Within ML-r2SCAN, a (102) slab of Ni3P (#62) is found to have a work function of 4.8 eV.